Surrogate-model predictions for real and hypothetical materials:

Ge0.59375Si0.40625/In0.3125Al0.6875As0.5Sb0.5 heterojunction grown on GaAs(110) by ML-HSE06 with spin–orbit coupling (remark: this method failed a lab check) => conduction band discontinuity ΔEc (positive if higher in In0.3125Al0.6875As0.5Sb0.5) -0.1 eV
In0.5625Al0.125Ga0.3125As/In0.4375Al0.5Ga0.0625P heterojunction grown on In0.125Ga0.875As(001) by ML-HSE06 with spin–orbit coupling (remark: this method failed a lab check) => conduction band discontinuity ΔEc (positive if higher in In0.4375Al0.5Ga0.0625P) 0.4 eV